Neural-network predictions (not calculations).

Task: estimate the ML-r²SCAN result for Be5Ru7 (space group Pmm2).
Answer: current spin polarisation P 0 %

Q: What does ML-r²SCAN give for CrNi6Sb (space group P4/mmm)?
A: The current spin polarisation P is 31 %.

Q: What does ML-r²SCAN give for YCo2B4 (space group Immm)?
A: The current spin polarisation P is 14 %.

Task: estimate the ML-r²SCAN result for MoAu3 (space group Pm-3m).
Answer: current spin polarisation P 5 %